# ML estimates for materials that may not exist (not calculations)

Calculations on CaZn3CrAg4O9 (space group P-62m) with ML-r²SCAN yield a plasma energy ħω_p (r2SCAN) of 0.90 eV.
With ML-r2SCAN+rVV10 with HSE06 band edges, we obtain for Nb3Ge (100)/InGaO3 (0001) (remark: this method failed a lab check) an n-type Schottky barrier of -0.28 eV.
With ML-r2SCAN+rVV10 with HSE06 band edges, we obtain for hydrogen at an interstitial site (H_i) in Zr3Sn2Se8 (space group C2/m, no. 12) (in the growth that favours it most) (remark: further charges may be stable) a defect formation energy at mid-gap of 1.12 eV.
Calculations on monolayer GeSe on Pt(111) with ML-r2SCAN+rVV10 yield an ideal work of separation (unrelaxed) of 2.17 J m⁻².